At the ML-r²SCAN+U level, CrMnMg2O6 (space group P1) shows a Curie Weiss temperature of 128 K.